Crystal, Functional, Remark, Predicted Tauc gap [eV]
amorphous Ta46La41Ti13 oxide, ML-r2SCAN with HSE06's shift, a learned potential made the glass; this method failed a lab check, 4.7
amorphous Ge0.06Sb0.12Se0.82, ML-r2SCAN with HSE06's shift, a learned potential made the glass; this method failed a lab check, 1.4
amorphous Sn0.78Zn0.12Mg0.1O1.78, ML-r2SCAN with HSE06's shift, a learned potential made the glass; this method failed a lab check, 2.3
amorphous As16Al12Te72, ML-r2SCAN with HSE06's shift, a learned potential made the glass; this method failed a lab check, 0.7
amorphous Sc0.86La0.14O1.5, ML-r2SCAN with HSE06's shift, a learned potential made the glass; this method failed a lab check, 5.4
amorphous Zn0.23Ge0.08Sb0.11Te0.58, ML-r2SCAN with HSE06's shift, a learned potential made the glass; this method failed a lab check, 0.8
amorphous Sn0.54Si0.23W0.14Mg0.09O2.05, ML-r2SCAN with HSE06's shift, a learned potential made the glass; this method failed a lab check, 3.7
amorphous As84Ga8Si8 oxide, ML-r2SCAN with HSE06's shift, a learned potential made the glass; this method failed a lab check, 4.4
amorphous Ge26Te34Se40, ML-r2SCAN with HSE06's shift, a learned potential made the glass; this method failed a lab check, 1.0
amorphous Ge0.3Se0.27S0.43, ML-r2SCAN with HSE06's shift, a learned potential made the glass; this method failed a lab check, 2.0
amorphous Sb31Ta6Se63, ML-r2SCAN with HSE06's shift, a learned potential made the glass; this method failed a lab check, 1.4
amorphous Sb25Te73In2, ML-r2SCAN with HSE06's shift, a learned potential made the glass; this method failed a lab check, 0.5
"amorphous HfSiScOxNy (Hf:Si:Sc = 49:28:23, O:N = 90:10)", ML-r2SCAN with HSE06's shift, a learned potential made the glass; this method failed a lab check, 4.7
amorphous Y0.48Hf0.48Ti0.04O1.76, ML-r2SCAN with HSE06's shift, a learned potential made the glass; this method failed a lab check, 4.8
amorphous Nb0.55Ta0.29Hf0.16O2.42, ML-r2SCAN with HSE06's shift, a learned potential made the glass; this method failed a lab check, 4.3
amorphous P74Pb24Ti2 oxide, ML-r2SCAN with HSE06's shift, a learned potential made the glass; this method failed a lab check, 5.0
amorphous B3Te60S37, ML-r2SCAN with HSE06's shift, a learned potential made the glass; this method failed a lab check, 0.6
amorphous Ge0.22Te0.45Se0.06S0.27, ML-r2SCAN with HSE06's shift, a learned potential made the glass; this method failed a lab check, 0.9
"amorphous ZrLuOxNy (Zr:Lu = 72:28, O:N = 58:42)", ML-r2SCAN with HSE06's shift, a learned potential made the glass; this method failed a lab check, 3.2
amorphous In0.35Se0.23S0.42, ML-r2SCAN with HSE06's shift, a learned potential made the glass; this method failed a lab check, 1.6
amorphous Ge0.15Te0.22Se0.63, ML-r2SCAN with HSE06's shift, a learned potential made the glass; this method failed a lab check, 1.2
amorphous Ge0.37As0.31Se0.32, ML-r2SCAN with HSE06's shift, a learned potential made the glass; this method failed a lab check, 0.8
amorphous Ta95Zn5 oxide, ML-r2SCAN with HSE06's shift, a learned potential made the glass; this method failed a lab check, 4.7
amorphous Nb0.61Ta0.39O2.5, ML-r2SCAN with HSE06's shift, a learned potential made the glass; this method failed a lab check, 4.2
amorphous Al85Ti15 oxide, ML-r2SCAN with HSE06's shift, a learned potential made the glass; this method failed a lab check, 4.3
amorphous B0.4Si0.34Y0.26O1.67, ML-r2SCAN with HSE06's shift, a learned potential made the glass; this method failed a lab check, 6.7
amorphous Sb38Si26Se29As7, ML-r2SCAN with HSE06's shift, a learned potential made the glass; this method failed a lab check, 0.7
a-(Ga2O3)0.258(SiO2)0.491(WO3)0.252, ML-r2SCAN with HSE06's shift, a learned potential made the glass; this method failed a lab check, 4.6
amorphous B0.59Si0.35Sr0.06O1.645, ML-r2SCAN with HSE06's shift, a learned potential made the glass; this method failed a lab check, 7.6
amorphous Sb33S52Te15, ML-r2SCAN with HSE06's shift, a learned potential made the glass; this method failed a lab check, 1.2
"amorphous HfYOxNy (Hf:Y = 82:18, O:N = 53:47)", ML-r2SCAN with HSE06's shift, a learned potential made the glass; this method failed a lab check, 3.3
amorphous Sn0.66La0.28Ba0.06O1.8, ML-r2SCAN with HSE06's shift, a learned potential made the glass; this method failed a lab check, 3.2